Estimated by a model fitted to DFT

formula	functional	remark	work of separation [J m⁻²]
Ti2AlN(0001) [P63/mmc] on a B6As(10-11) [R-3m] substrate	ML-r2SCAN+rVV10	this method failed a lab check: work of separation	4.3
Pnma ZrGe(010) on P-3m1 Cs2PtC2(10-10)	ML-r2SCAN+rVV10	this method failed a lab check: work of separation	0.5
TiTe2(0001) [P-3m1] on a Fe2B(101) [I4/mcm] substrate	ML-r2SCAN+rVV10	-	1.2
P6422 TaSi2(10-10) on P63mc CdS(11-20)	ML-r2SCAN+rVV10	this method failed a lab check: work of separation	1.5
Ta2Ni(110) [I4/mcm] on a NbAs(001) [I41md] substrate	ML-r2SCAN+rVV10	-	4.9
In(101) [I4/mmm] on a Sb2Te3(0001) [R-3m] substrate	ML-r2SCAN+rVV10	this method failed a lab check: work of separation	0.5
MgBe2N2(10-11) [P-3m1] on a RuS2(100) [Pa-3] substrate	ML-r2SCAN+rVV10	-	0.7
CoSi(110) [P213] on a Ti3InN(100) [Pm-3m] substrate	ML-r2SCAN+rVV10	-	3.3
Co2FeSi(110) [Fm-3m] on a CdS(110) [F-43m] substrate	ML-r2SCAN+rVV10	this method failed a lab check: work of separation	1.7
Fm-3m HfO2(111) on F-43m SiC(111)A	ML-r2SCAN+rVV10	-	2.5
Hf3AlN(010) [Cmcm] on a Sn(100) [I41/amd] substrate	ML-r2SCAN+rVV10	-	3.2
Pt(100) [Fm-3m] on a Mn2Au(103) [I4/mmm] substrate	ML-r2SCAN+rVV10	-	4.3
Ti5Se4(100) [I4/m] on a Mo2B(101) [I4/mcm] substrate	ML-r2SCAN+rVV10	-	2.4
La(111) [Fm-3m] on an InGaN2(010) [Pmc21] [wurtzite (10-10)] substrate	ML-r2SCAN+rVV10	this method failed a lab check: work of separation	3.1
Pm-3m HfRu(110) on I4/mmm SrO2(001)	ML-r2SCAN+rVV10	this method failed a lab check: work of separation	5.9
P63/mmc Ti2AlC(0001) on Fd-3m LuRh2(111)	ML-r2SCAN+rVV10	-	5.3
Nb2AlC(0001) [P63/mmc] on a ZrTe2(0001) [P-3m1] substrate	ML-r2SCAN+rVV10	-	2
Ni3N(0001) [P6322] on a CaF2(111) [Fm-3m] substrate	ML-r2SCAN+rVV10	this method failed a lab check: work of separation	0.6
BaTi2O5(10-1) [C2] on a RbYS2(10-14) [R-3m] substrate	ML-r2SCAN+rVV10	-	1.2
RuAl(110) on Na2O(110) (antifluorite structure)	ML-r2SCAN+rVV10	this method failed a lab check: a work of adhesion's change between two substrates	1.3
ZnF2(100) [P42/mnm] on an Ag2GeO3(010) [P212121] substrate	ML-r2SCAN+rVV10	-	1.1
CrB4(101) [Pnnm] on a ZrTe(10-10) [P-6m2] substrate	ML-r2SCAN+rVV10	-	1.3
FeCo(110) [Pm-3m] on a Nb3Se4(10-10) [P63/m] substrate	ML-r2SCAN+rVV10	-	2
PbTiO3(100) [Pm-3m] on an YN(100) [Fm-3m] substrate	ML-r2SCAN+rVV10	-	1.4